Task: estimate the ML-DFT-r2SCAN result for NiGaF6 in R-3 (remark: without LO-TO splitting).
Answer: highest zone-center phonon frequency 617 cm-1

Q: What does ML-DFT-HSE06 give for a missing thallium atom in Tl2PbO4 (thallium lead oxide) in Fd-3m (remark: further charges may be stable)?
A: The transition level above valence band (0/-1) is 0.68 eV.

Q: What does ML-r²SCAN+rVV10 give for RbBa2NaZn2Br10 in R3?
A: The hole mass is 4.6 m_e.

Task: estimate the ML-DFT-r2SCAN result for largely disordered Zr on amorphous Al2O3 with 2 O/nm² between them (remark: a learned potential made the glass).
Answer: unrelaxed work of separation 3.54 J/m²